Learned estimates of DFT results for real and hypothetical materials.

[ML-r2SCAN+rVV10] NbRb₂TeBr₈F₂ [I4/mmm]: formation energy = -1.5 eV per atom
[ML-r2SCAN+rVV10] Fm-3m MgSe(100) on C2/m CuAl(001), fit 3 (remark: this method failed a lab check): work of separation = 1.1 J/m²
[ML-r2SCAN] TiPt6Sb [P4/mmm]: plasma frequency = 2.9 eV
[ML-r2SCAN+rVV10] germanium gallium zinc hafnium oxide glass (Ge₀.₇₅Ga₀.₁₆Zn₀.₀₆Hf₀.₀₃O₁.₈₆) (remark: a learned potential made the glass): Young's modulus = 56 GPa
[ML-r2SCAN+rVV10] amorphous Ge30Na18Te52 (remark: a learned potential made the glass): density = 5.1 g/cm³
[ML-r2SCAN with HSE06 band edges] Rh3Se8 on AlN(0001) (remark: this method failed a lab check): electron barrier = 1.8 eV
[ML-r2SCAN+rVV10] 2L-MoP₂ (remark: this method failed a lab check): work of separation = 0.43 J/m²
[ML-r2SCAN] HfZnSr₂S₅ [Cmc2₁]: hole mass = 1.1 m_e
[ML-r2SCAN+rVV10 with HSE06 band edges] ZnHg₃S₄ [P-43m], substitutional lithium on the zinc site, at the chemical potential limit most favorable to the defect (remark: further charges may be stable): formation energy with Fermi level in mid gap = 0.3 eV
[ML-r2SCAN+U] AgV₅P₆O₂₄ [P1]: hole mass = 21 m_e
[ML-r2SCAN] GaN (000-1) covered by AuGa: interface energy = 1.2 J/m²
[ML-r2SCAN+rVV10] La₂₃.₅Al₂₀.₁O₃₈.₃N₁₈ glass (remark: a learned potential made the glass): formation energy = -2.8 eV/atom